Approximate values from a learned model for real and hypothetical materials:

compound & space group & functional & C44 [GPa] \\
\hline
monoclinic barium cadmium lanthanum telluride (Ba$_{2}$CdLaTe$_{4}$) & P2/m, No. 10 & ML-r2SCAN+rVV10 & 25.1 \\
monoclinic barium cadmium calcium telluride (Ba$_{3}$Cd$_{2}$CaTe$_{6}$) & P2$_{1}$/c, No. 14 & ML-r2SCAN+rVV10 & 18.1 \\
tetragonal cesium niobium sulfide (CsNb$_{3}$S$_{6}$) & I4/mmm, No. 139 & ML-r2SCAN & 9.4 \\
CuInGe2P4 & P212121 & ML-r2SCAN+rVV10 & 57.9 \\
monoclinic intermetallic Pt$_{2}$GaAl & P2$_{1}$, No. 4 & ML-r2SCAN & 71.6 \\
hexagonal Ti$_{16}$B$_{12}$CN$_{3}$ & P6mm, No. 183 & ML-r2SCAN & 181.7 \\
monoclinic bismuth zirconium oxide (Bi$_{2}$Zr$_{3}$O$_{8}$) & C2/m, No. 12 & ML-r2SCAN & 40.9 \\
hexagonal scandium palladium phosphide (ScPd$_{6}$P$_{4}$) & P-6m2, No. 187 & ML-r2SCAN & 35.3 \\